Estimates, from a fitted model

Columns: ML-estimated enthalpy of formation from the elements [eV atom⁻¹]; ML-estimated highest zone-center phonon frequency [cm⁻¹]; ML-estimated bulk modulus B [GPa]; ML-estimated Young's modulus [GPa]; ML-estimated melting temperature T_m [K]
CeCaO3: -3.56, 592, 120, 160, 2220
LiAu: -0.48, 283, 65, 60, 1096
Al2TeO6: -2.48, 854, 232, 370, 1813
V7Ge10: -0.23, 327, 136, 230, 1412
RbTbF4: -3.97, 419, 55, 63, 1310
SeS2 (selenium disulfide): 0.00, 430, 10.8, 19, 401
Zr2C (dizirconium carbide): -0.82, 553, 138, 160, 2531
GeCl: -0.63, 330, 11.7, 16, 391